# Values estimated by a neural network

The (0001) facet of Th₂Ru₂P₃ (thorium ruthenium phosphide) in P6₃/mmc was studied in ML-DFT (r2SCAN), where its workfunction equals 3.62 eV.